A fitted model's guesses

Lu5Si3/Si (110) contact
functional: ML-r²SCAN
γ_int: 0.83 J/m²

CaLaMnCo2 (C2221)
functional: ML-r²SCAN
ωp: 1.79 eV

LiBr (100)/LiRhO2 (0001) interface
functional: ML-r2SCAN+rVV10 with HSE06 band edges
valence-band offset (film minus the substrate): -1.57 eV

CdHgSi2As4 (Pc), Hg-site Er
functional: ML-r2SCAN with HSE06 band edges
remark: further charges may be stable; 4f levels left out
(0/+1) charge transition level above the VBM: 1.07 eV

R-3m Sb2Te3(0001) on F-43m InP(110)
functional: ML-r2SCAN+rVV10 with HSE06 band edges
valence-band offset (film minus the substrate): 0.42 eV

bilayer CaPS3
functional: ML-r2SCAN+rVV10
remark: this method failed a lab check
interfacial work of separation: 0.203 J/m²

Ti-Ag-Sn compound TiAgSn (P63/mmc)
functional: ML-r²SCAN
rigidity modulus: 38.3 GPa

amorphous Sb57Te32Y11
functional: ML-r2SCAN+rVV10
remark: a learned potential made the glass
E-modulus: 29.3 GPa

Im-3m Mo(110) on Cmc21 Rb2GeTe3(010)
functional: ML-r2SCAN+rVV10 with HSE06 band edges
remark: this method failed a lab check
Ec − EF at the interface: 0.21 eV

β-gallia-type Ga2O3 (100) covered by NiAl (110)
functional: ML-r2SCAN+rVV10
remark: this method failed a lab check
ideal work of separation (W_sep): 0.86 J/m²

TaN (10-10) (P-6m2) on top of Zn2SiO4 (21-31)
functional: ML-r2SCAN+rVV10
remark: this method failed a lab check
separation work: 1.21 J/m²

LuPd (110) on top of Cu2CdSnS4 (001)
functional: ML-r2SCAN+rVV10
remark: this method failed a lab check
separation work: 2.10 J/m²